At the ML-RPBE level, the (010) face of Sr₃Zn₃In₂ (space group #63) shows an adsorption energy of atomic hydrogen at the GGA-RPBE level of -0.2 eV.
According to an ML model of the study of adsorption in HSE06 (starting from r2SCAN+rVV10's structures), the (130) face of CaPt₂Si (space group #63) has a CO adsorption energy (HSE06) of -1.3 eV.
At the ML-RPBE level, the (112̄6) face of SrGaO₂ (space group #161) shows an adsorption energy of atomic hydrogen at the GGA-RPBE level of -0.3 eV.
According to an ML model of the study of adsorption in HSE06 (starting from r2SCAN's structures), the (100) face of Na₄(As₂S₆)₃ (space group #14) has an OH adsorption energy (HSE06) of 1.2 eV.
At the ML-DFT (r2SCAN) level, the (001) face of TmPaO₄ (space group #12) shows a H₂O adsorption energy using the regularized-restored SCAN (r²SCAN) functional of -0.8 eV.
At the ML-RPBE level, the (0001) surface of HfPtSi (space group P-62m) shows an adsorption energy of atomic hydrogen at the GGA-RPBE level of -0.7 eV.
According to an ML model of the study of adsorption in HSE06 (starting from r2SCAN's structures), the (110) face of V₁₃O₁₆ (space group #217) has an energy of oxygen adsorption with the Heyd–Scuseria–Ernzerhof (HSE06) functional of -1.8 eV.
According to ML-DFT (r2SCAN), the (100) face of CsGaP₂ (space group #67) has an energy of fluorine adsorption with the regularized-restored SCAN (r²SCAN) functional of -1.0 eV.
According to an ML model of the study of adsorption in HSE06+D4 (starting from r2SCAN's structures), the (101) surface of Mo5NiP2 (space group I4/mcm) has a ΔE_ads of H (HSE06-D4) of -1.2 eV.
According to ML-RPBE, the (001) face of SeSb (space group #11) has an adsorption energy of atomic sulfur at the GGA-RPBE level of 0.8 eV.
At the ML-RPBE level, the (100) face of Rh₂O (space group #62) shows a ΔE_ads(OH) at the RPBE level of 0.5 eV.
At the ML model of the study of adsorption in HSE06+D4 (starting from r2SCAN's structures) level, the (001) face of Ti₄VP₄ (space group #87) shows a ΔE_ads of N (HSE06-D4) of -1.8 eV.